crystal & theory & remark & result \\
\hline
GaN covered by a-Lu$_{0.5}$Y$_{0.5}$O$_{1.09}$N$_{0.27}$ & ML-r²SCAN with hybrid band edges & a learned potential made the glass; this method failed a lab check & conduction-edge offset (Lu$_{0.5}$Y$_{0.5}$O$_{1.09}$N$_{0.27}$ relative to GaN) 1.05 eV \\
4H-SiC covered by a-Be$_{0.9}$Ho$_{0.1}$O$_{1.05}$ & ML-r²SCAN with hybrid band edges & a learned potential made the glass; this method failed a lab check; 4f levels left out & conduction-edge offset (Be$_{0.9}$Ho$_{0.1}$O$_{1.05}$ relative to 4H-SiC) 1.71 eV \\
AlGaAs$_2$ covered by a-Al$_{0.5}$Ta$_{0.5}$O$_{1.22}$N$_{0.52}$ & ML-r²SCAN with hybrid band edges & a learned potential made the glass; this method failed a lab check & conduction-edge offset (Al$_{0.5}$Ta$_{0.5}$O$_{1.22}$N$_{0.52}$ relative to AlGaAs$_2$) 0.34 eV \\
4H-SiC covered by a-Y$_{0.9}$Nb$_{0.1}$O$_{1.6}$ & ML-r²SCAN with hybrid band edges & a learned potential made the glass; this method failed a lab check & conduction-edge offset (Y$_{0.9}$Nb$_{0.1}$O$_{1.6}$ relative to 4H-SiC) -0.11 eV \\
4H-SiC covered by a-In$_2$S$_3$ & ML-r²SCAN with hybrid band edges & a learned potential made the glass; this method failed a lab check & conduction-edge offset (In$_2$S$_3$ relative to 4H-SiC) -0.85 eV \\
Si covered by a-Ti$_{0.7}$In$_{0.3}$O$_{1.85}$ & ML-r²SCAN with hybrid band edges & a learned potential made the glass; this method failed a lab check & conduction-edge offset (Ti$_{0.7}$In$_{0.3}$O$_{1.85}$ relative to Si) 0.17 eV \\
1L WS$_2$ covered by a-La$_2$Si$_2$O$_7$ & ML-r²SCAN with hybrid band edges & a learned potential made the glass; this method failed a lab check & conduction-edge offset (La$_2$Si$_2$O$_7$ relative to WS$_2$) 3.00 eV \\
SiGe covered by a-Ga$_{0.8}$Hf$_{0.2}$O$_{1.37}$N$_{0.15}$ & ML-r²SCAN with hybrid band edges & a learned potential made the glass; this method failed a lab check & conduction-edge offset (Ga$_{0.8}$Hf$_{0.2}$O$_{1.37}$N$_{0.15}$ relative to SiGe) 0.27 eV \\
GaN covered by a-Si$_{0.8}$La$_{0.2}$O$_{1.9}$ & ML-r²SCAN with hybrid band edges & a learned potential made the glass; this method failed a lab check & conduction-edge offset (Si$_{0.8}$La$_{0.2}$O$_{1.9}$ relative to GaN) 3.59 eV \\
GaAs covered by a-Al$_{0.7}$Ta$_{0.3}$O$_{1.8}$ & ML-r²SCAN with hybrid band edges & a learned potential made the glass; this method failed a lab check & conduction-edge offset (Al$_{0.7}$Ta$_{0.3}$O$_{1.8}$ relative to GaAs) 1.93 eV \\
amorphous Sr2Ta2O7 on GaN & ML-r²SCAN with hybrid band edges & a learned potential made the glass; this method failed a lab check & conduction-edge offset (Sr$_2$Ta$_2$O$_7$ relative to GaN) 1.87 eV \\
amorphous Sn0.8Al0.2O1.38N0.35 on GaN & ML-r²SCAN with hybrid band edges & a learned potential made the glass; this method failed a lab check & conduction-edge offset (Sn$_{0.8}$Al$_{0.2}$O$_{1.38}$N$_{0.35}$ relative to GaN) -0.60 eV \\
amorphous Lu2O3 on In2AsP & ML-r²SCAN with hybrid band edges & a learned potential made the glass; this method failed a lab check & conduction-edge offset (Lu$_2$O$_3$ relative to In$_2$AsP) 2.68 eV \\
SiGe covered by a-ScO$_{1.09}$N$_{0.27}$ & ML-r²SCAN with hybrid band edges & a learned potential made the glass; this method failed a lab check & conduction-edge offset (Sc$_1$O$_{1.09}$N$_{0.27}$ relative to SiGe) 1.63 eV \\
Si covered by a-B$_{0.7}$Nd$_{0.3}$O$_{1.5}$ & ML-r²SCAN with hybrid band edges & a learned potential made the glass; this method failed a lab check; 4f levels left out & conduction-edge offset (B$_{0.7}$Nd$_{0.3}$O$_{1.5}$ relative to Si) 2.61 eV \\
GaN covered by a-P$_{0.8}$Pa$_{0.2}$O$_{2.5}$ & ML-r²SCAN with hybrid band edges & a learned potential made the glass; this method failed a lab check & conduction-edge offset (P$_{0.8}$Pa$_{0.2}$O$_{2.5}$ relative to GaN) 3.30 eV \\
amorphous Zr0.9Ge0.1O2 on GaN & ML-r²SCAN with hybrid band edges & a learned potential made the glass; this method failed a lab check & conduction-edge offset (Zr$_{0.9}$Ge$_{0.1}$O$_2$ relative to GaN) 1.42 eV \\
GaN covered by a-Ge$_{0.8}$Ho$_{0.2}$O$_{1.9}$ & ML-r²SCAN with hybrid band edges & a learned potential made the glass; this method failed a lab check; 4f levels left out & conduction-edge offset (Ge$_{0.8}$Ho$_{0.2}$O$_{1.9}$ relative to GaN) 1.11 eV \\
SiGe$_3$ covered by a-Si$_{0.7}$P$_{0.3}$O$_{1.84}$N$_{0.2}$ & ML-r²SCAN with hybrid band edges & a learned potential made the glass; this method failed a lab check & conduction-edge offset (Si$_{0.7}$P$_{0.3}$O$_{1.84}$N$_{0.2}$ relative to SiGe$_3$) 3.91 eV \\
GaN covered by a-Nb$_{0.6}$Tm$_{0.4}$O$_{2.1}$ & ML-r²SCAN with hybrid band edges & a learned potential made the glass; this method failed a lab check; 4f levels left out & conduction-edge offset (Nb$_{0.6}$Tm$_{0.4}$O$_{2.1}$ relative to GaN) 1.00 eV \\
1L MoTe$_2$ covered by a-AlNbO$_4$ & ML-r²SCAN with hybrid band edges & a learned potential made the glass; this method failed a lab check & conduction-edge offset (AlNbO$_4$ relative to MoTe$_2$) 0.31 eV \\
GaN covered by a-Ta$_{0.6}$P$_{0.4}$O$_{2.5}$ & ML-r²SCAN with hybrid band edges & a learned potential made the glass; this method failed a lab check & conduction-edge offset (Ta$_{0.6}$P$_{0.4}$O$_{2.5}$ relative to GaN) 1.85 eV \\
amorphous Ho2O3 on GaN & ML-r²SCAN with hybrid band edges & a learned potential made the glass; this method failed a lab check; 4f levels left out & conduction-edge offset (Ho$_2$O$_3$ relative to GaN) 1.23 eV \\
In$_2$AsP covered by a-Al$_{0.5}$B$_{0.5}$O$_{1.09}$N$_{0.27}$ & ML-r²SCAN with hybrid band edges & a learned potential made the glass; this method failed a lab check & conduction-edge offset (Al$_{0.5}$B$_{0.5}$O$_{1.09}$N$_{0.27}$ relative to In$_2$AsP) 4.05 eV \\